Estimates for ideal, clean interfaces

Formula & Functional & Remark & Work of separation [J m-2] \\
\hline
InGaAs$_{2}$ (100) [zincblende (110)]/ScTaO$_{4}$ (110) & ML-predicted r2SCAN+rVV10 & - & 0.56 \\
Pnma PdGe(101) on Pnma PtSi(011) & ML-predicted r2SCAN+rVV10 & - & 2.16 \\
ZrSiSe (001)/Ta$_{3}$Al$_{2}$C (100) & ML-predicted r2SCAN+rVV10 & - & 1.56 \\
Sc$_{3}$InN (110)/Ru$_{5}$Si$_{3}$ (010) & ML-predicted r2SCAN+rVV10 & - & 3.64 \\
tetragonal YSi$_{2}$ (001)/TaB$_{2}$ (10-12) & ML-predicted r2SCAN+rVV10 & - & 3.02 \\
Nb$_{3}$S$_{4}$ (10-10)/SnTe (100) & ML-predicted r2SCAN+rVV10 & this method failed a lab check: work of separation & 1.12 \\
Fd-3m La2Hf2O7(110) on Fm-3m PbSe(110) & ML-predicted r2SCAN+rVV10 & - & 0.49 \\
TbAs (100)/TiAl$_{3}$ (001) & ML-predicted r2SCAN+rVV10 & - & 1.88 \\
Cu$_{3}$Au (110)/SiS$_{2}$ (110) & ML-predicted r2SCAN+rVV10 & this method failed a lab check: work of separation & 0.55 \\
Al$_{4}$C$_{3}$ (0001)/BaPdS$_{2}$ (010) & ML-predicted r2SCAN+rVV10 & - & 0.82 \\
SrPd$_{5}$ (11-21)/Zr$_{2}$InN (0001) & ML-predicted r2SCAN+rVV10 & - & 4.14 \\
Pm (0001)/TiB$_{2}$ (0001) & ML-predicted r2SCAN+rVV10 & - & 3.94 \\
Pd$_{7}$Se$_{2}$ (10-1)/Nb$_{3}$Pt (100) & ML-predicted r2SCAN+rVV10 & - & 4.21 \\
Pm-3m BaMoO3(110) on Pnma Ca2SiO4(100) & ML-predicted r2SCAN+rVV10 & this method failed a lab check: work of separation & 0.91 \\
BaCu$_{4}$S$_{3}$ (010)/MgBr$_{2}$ (0001) & ML-predicted r2SCAN+rVV10 & - & 0.31 \\
P63/mmc Cd(0001) on C2/c Pd5B2(201) & ML-predicted r2SCAN+rVV10 & - & 2.45 \\